Surrogate-model predictions

We ran ML-estimated r²SCAN+rVV10 on a ZrGe(001)/Pr2O2Se(0001) stack (remark: this method failed a lab check: work of separation) and found that its work of separation is 1.57 J/m².
We ran ML-estimated r²SCAN+rVV10 on a NiAl(110)/ScS(100) stack and found that its work of separation is 1.45 J/m².
We ran ML-estimated r²SCAN+rVV10 on a CoSn2(100)/NaCl(110) stack (remark: this method failed a lab check: work of separation) and found that its work of separation is 0.31 J/m².
When a NdCd(110)/BaSiO3(001) stack is calculated with ML-estimated r²SCAN+rVV10 (remark: this method failed a lab check: work of separation), the work of separation is 0.95 J/m².
When a film of TiN(001) on ZrSi2(001) (C49 type) is calculated with ML-estimated r²SCAN+rVV10 (remark: this method has passed no lab check, and failed one on pairs that react), the work of separation is 1.79 J/m².
We ran ML-estimated r²SCAN+rVV10 on P63/mmc Ti(10-11) on Fm-3m Na2O(110) (remark: this method failed a lab check: work of separation) and found that its work of separation is 2.13 J/m².
We ran ML-estimated r²SCAN+rVV10 on a Cu(111)/YGe3(010) stack and found that its work of separation is 2.58 J/m².
We ran ML-estimated r²SCAN+rVV10 on a V2AlC(0001)/K2HgO2(001) stack (remark: this method failed a lab check: work of separation) and found that its work of separation is 0.67 J/m².
When a cubic La(100)/SiO2(100) (I-42d) stack is calculated with ML-estimated r²SCAN+rVV10 (remark: this method failed a lab check: work of separation), the work of separation is 2.87 J/m².
We ran ML-estimated r²SCAN+rVV10 on a film of Tl(0001) on Nb2O5(100) (B-type pentoxide type) (remark: this method failed a lab check: a work of adhesion's change between two substrates) and found that its work of separation is 0.55 J/m².
We ran ML-estimated r²SCAN+rVV10 on a ScGe2(021)/TiAl3(112) stack and found that its work of separation is 2.29 J/m².
When P4/mbm Ta3B2(100) on Pbam Ti9Se2(010) is calculated with ML-estimated r²SCAN+rVV10, the work of separation is 3 J/m².
We ran ML-estimated r²SCAN+rVV10 on an IrSi(011)/BaGeO3(001) stack (remark: this method failed a lab check: work of separation) and found that its work of separation is 1.43 J/m².
We ran ML-estimated r²SCAN+rVV10 on a NdSe(100)/AgGaS2(101) stack (remark: this method failed a lab check: work of separation) and found that its work of separation is 1.28 J/m².
When a Te2SO7(010)/NaCl(100) stack is calculated with ML-estimated r²SCAN+rVV10, the work of separation is 0.11 J/m².
When a Nb3Te(110)/Y3TaO7(100) stack is calculated with ML-estimated r²SCAN+rVV10 (remark: this method failed a lab check: work of separation), the work of separation is 2.37 J/m².
When a SiS2(010)/CeO2(110) stack is calculated with ML-estimated r²SCAN+rVV10, the work of separation is 0.31 J/m².
We ran ML-estimated r²SCAN+rVV10 on a ScAs(100)/PtGe2(110) stack and found that its work of separation is 1 J/m².
When a Mg2Sn(111)/CaCd2As2(10-11) stack is calculated with ML-estimated r²SCAN+rVV10, the work of separation is 0.83 J/m².
When a Na2PtO2(001)/TeO2(101) stack is calculated with ML-estimated r²SCAN+rVV10, the work of separation is 0.98 J/m².
When a Pm(0001)/NdTe(100) stack is calculated with ML-estimated r²SCAN+rVV10, the work of separation is 1.69 J/m².
We ran ML-estimated r²SCAN+rVV10 on a CdTe(111)B/CaCd2As2(0001) stack and found that its work of separation is 0.56 J/m².
When a NbB2(10-11)/FeNi3(111) stack is calculated with ML-estimated r²SCAN+rVV10, the work of separation is 4.27 J/m².
When Fm-3m Ag(110) on R-3 Y6WO12(11-20) is calculated with ML-estimated r²SCAN+rVV10 (remark: this method failed a lab check: work of separation), the work of separation is 0.82 J/m².
We ran ML-estimated r²SCAN+rVV10 on P63/mmc Hf(10-11) on Fm-3m Ag(100) and found that its work of separation is 2.91 J/m².
We ran ML-estimated r²SCAN+rVV10 on a Bi2TeO5(100)/SiGe(110) stack and found that its work of separation is 1.16 J/m².
When a NiMnSb(110)/CuS2(100) stack is calculated with ML-estimated r²SCAN+rVV10, the work of separation is 1.83 J/m².
We ran ML-estimated r²SCAN+rVV10 on a Hf(10-11)/WP2(010) stack and found that its work of separation is 3.85 J/m².
We ran ML-estimated r²SCAN+rVV10 on a film of Fe(110) on LiAlO2(100) (γ-LiAlO2 type) (remark: this method failed a lab check: a work of adhesion's change between two substrates) and found that its work of separation is 0.94 J/m².
When Cmcm YGe(010) on Pnma Ni2Ge(101) is calculated with ML-estimated r²SCAN+rVV10, the work of separation is 2.9 J/m².
When a HfIr3(111)/ZrRh3(100) stack is calculated with ML-estimated r²SCAN+rVV10, the work of separation is 4.87 J/m².
When a film of Ag(111) on Bi2O3(−101) (bismite type) is calculated with ML-estimated r²SCAN+rVV10 (remark: this method failed a lab check: a work of adhesion's change between two substrates), the work of separation is 0.76 J/m².